Neural-network predictions for known or invented materials (not calculations):

Within ML-DFT-r2SCAN, the (111) facet of RbLiO₂ (#67) is found to have a predicted gap at face of 2.07 eV.
The (10-14) facet of Hf₃N₄ (hafnium(IV) nitride) (#166) was studied in ML-DFT-r2SCAN, where its predicted gap at face equals 1.56 eV.
The (001) facet of HgTaO₃ (#2) was studied in ML-DFT-r2SCAN, where its predicted gap at face equals 2.18 eV.
Within ML-DFT-r2SCAN, the (011) facet of Y₂Si₄CN₆ (#14) is found to have a predicted gap at face of 1.72 eV.
The (100) surface of NaLuO2 (I41/amd) was studied in ML-DFT-r2SCAN, where its predicted gap at face equals 3.39 eV.
Within ML-r²SCAN+rVV10, the (100) facet of GeAsS (#12) is found to have a predicted gap at face of 0.78 eV.
Within ML-DFT-r2SCAN, the (101) surface of Pr3NO3 (Pnma) (remark: 4f levels left out) is found to have a predicted gap at face of 1.29 eV.
Within ML-DFT-r2SCAN, the (032) facet of Al₄Ag₄Po₃Se₂S₃ (#2) is found to have a predicted gap at face of 1.11 eV.
The (100) facet of Mn₂WO₆ (#136) was studied in ML-r²SCAN+U, where its predicted gap at face equals 0.68 eV.
The (112) facet of RaMgCoF₆ (#15) was studied in ML-r²SCAN+U, where its predicted gap at face equals 3.80 eV.
The (0001) facet of NiZrO₃ (#148) was studied in ML-r²SCAN+U, where its predicted gap at face equals 3.34 eV.
The (001) facet of NiAl₂(AsO₄)₂(OH)₂ (#12) was studied in ML-r²SCAN+U, where its predicted gap at face equals 2.93 eV.
Within ML-DFT-r2SCAN, the (11-20) surface of CdZnSeTe (R3m) is found to have a predicted gap at face of 1.07 eV.
The (001) facet of SrZnNi(PSe₄)₂ (#2) was studied in ML-r²SCAN+U, where its predicted gap at face equals 0.88 eV.
The (10-14) facet of Hf₃SiNiO₉ (#166) was studied in ML-DFT-r2SCAN, where its predicted gap at face equals 3.03 eV.
The (011) facet of CaAlF₅ (calcium pentafluoroaluminate) (#71) was studied in ML-DFT-r2SCAN, where its predicted gap at face equals 7.16 eV.
The (001) facet of NiPN₂ (#14) was studied in ML-DFT-r2SCAN, where its predicted gap at face equals 0.58 eV.
The (001) facet of CsAuTeSe₂ (#12) was studied in ML-r²SCAN+rVV10, where its predicted gap at face equals 0.94 eV.
Within ML-DFT-r2SCAN, the (100) facet of Rb₂CeTe₃ (#12) is found to have a predicted gap at face of 0.76 eV.
The (130) surface of SrBiO2Cl (Cmcm) was studied in ML-DFT-r2SCAN, where its predicted gap at face equals 3.55 eV.
Within ML-r²SCAN+U, the (110) facet of AlSbO₄ (aluminum antimonate) (#65) is found to have a predicted gap at face of 2.06 eV.
Within ML-DFT-r2SCAN, the (102) facet of CdGa₂SiN₄ (#121) is found to have a predicted gap at face of 1.60 eV.
Within ML-r²SCAN+U, the (011) facet of SrCaCr(PO₄)₂ (#2) is found to have a predicted gap at face of 2.43 eV.
The (30-4) surface of PbWO3(SeO3) (P21/c) was studied in ML-DFT-r2SCAN, where its predicted gap at face equals 3.25 eV.
Within ML-DFT-r2SCAN, the (100) facet of Mg₂SnO₄ (magnesium orthostannate) (#62) is found to have a predicted gap at face of 3.04 eV.
The (100) facet of Ca₂OCl₂ (#36) was studied in ML-DFT-r2SCAN, where its predicted gap at face equals 4.66 eV.
The (100) facet of zircon-type titanium orthosilicate was studied in ML-DFT-r2SCAN, where its predicted gap at face equals 2.85 eV.
Within ML-r²SCAN+U, the (100) facet of SrDy₂NiO₅ (#71) (remark: 4f levels left out) is found to have a predicted gap at face of 2.50 eV.
Within ML-DFT-r2SCAN, the (10-10) surface of SrInGa2Ni4ClO9 (P63/mmc) is found to have a predicted gap at face of 1.06 eV.
The (100) facet of CoLa₂S₄ (#227) was studied in ML-DFT-r2SCAN, where its predicted gap at face equals 1.00 eV.
Within ML-r²SCAN+rVV10, the (101) surface of Rb2MgTe5 (I4/mcm) is found to have a predicted gap at face of 0.87 eV.
The (10-1) surface of CaTmO3 (P21/c) was studied in ML-DFT-r2SCAN (remark: 4f levels left out), where its predicted gap at face equals 2.74 eV.